Estimated by a model fitted to DFT

anatase TiO2, In–Ta complex (In_{Ti}–Ta_{Ti}) by surrogate HSE06 (remark: shallow levels aren't counted) => transition level above valence band (+1/0) 0.72 eV
h-BN, Cl–Na complex (Cl_{N}–Na_{i}) by estimated HSE06 (remark: shallow levels aren't counted) => transition level above valence band (+1/-1) 4.49 eV
Si-I, Pd–Na complex (Pd_{Si}–Na_{i}) by estimated HSE06 (remark: shallow levels aren't counted) => transition level above valence band (+1/0) 0.52 eV
bixbyite In2O3 [Ia-3], Ca on In's site next to Ti on In's site by ML-estimated HSE06 (remark: shallow levels aren't counted) => transition level above valence band (+2/+1) 0.1 eV
wurtzite BeO, Ni–Ti complex (Ni_{Be}–Ti_{Be}) by ML-predicted HSE06 (remark: shallow levels aren't counted) => transition level above valence band (0/-1) 6.04 eV
wurtzite ZnO [P63mc], Sc on Zn's site next to interstitial C by surrogate HSE06 (remark: shallow levels aren't counted) => transition level above valence band (+2/+1) 1.1 eV
4H-SiC, Sc–O complex (Sc_{Si}–O_{i}) by estimated HSE06 (remark: shallow levels aren't counted) => transition level above valence band (0/-1) 1.07 eV
rhombohedral AlLaO3, Ag–Be complex (Ag_{Al}–Be_{Al}) by ML-predicted HSE06 (remark: shallow levels aren't counted) => transition level above valence band (+1/0) 0.58 eV
Ge-I, Fe–Li complex (Fe_{i}–Li_{i}) by estimated HSE06 (remark: shallow levels aren't counted) => transition level above valence band (+2/+1) 0.18 eV
ZB GaAs, W–vacancy complex (W_{Ga}–V_{Ga}) by estimated HSE06 (remark: shallow levels aren't counted) => transition level above valence band (+1/0) 0.23 eV
monoclinic HfO2 [P21/c], Cu–O complex (Cu_{i}–O_{i}) by surrogate HSE06 (remark: shallow levels aren't counted) => transition level above valence band (+3/+2) 0.64 eV
wurtzite AlN [P63mc], Fe–Li complex (Fe_{Al}–Li_{Al}) by ML-HSE06 (remark: shallow levels aren't counted) => transition level above valence band (0/-1) 1.14 eV